At the ML-DFT-r2SCAN level, Sr4LiPdAu3 [I-4, #82] shows a spectral width of the hyperbolic regime of 0.000 eV.